| crystal | symmetry | functional | predicted band gap [eV] |
|---|---|---|---|
| Rb3Cr2I9 | R-3c | ML-hybrid DFT (HSE06) | 1.86 |
| K(H2S)(SH) | P-1 | ML-hybrid DFT (HSE06) | 4.91 |
| Ba23GeIr4O32 | Cm | ML-hybrid DFT (HSE06) | 1.39 |
| HfSc2O5 | P-1 | ML-hybrid DFT (HSE06) | 5.69 |
| Ca6Cu2N3H | P-3m1 | ML-hybrid DFT (HSE06) | 1.01 |
| RbMg2Sr2Ca2H5S4 | Ccce | ML-DD-RSH-CAM with spin-orbit coupling | 4.77 |
| YHfOF5 | Pmc2_1 | ML-hybrid DFT (HSE06) | 7.66 |
| Cd3LuNS3 | Pmn2_1 | ML-hybrid DFT (HSE06) | 2.20 |
| Ca3CdSe4 | I4/mmm | ML-hybrid DFT (HSE06) | 1.73 |
| HgV2O2F8 | P-1 | ML-hybrid DFT (HSE06) | 4.78 |
| C18H32O22Y2 | P-1 | ML-hybrid DFT (HSE06) | 4.84 |
| NaGa(CO3)2 | R-3 | ML-hybrid DFT (HSE06) | 6.14 |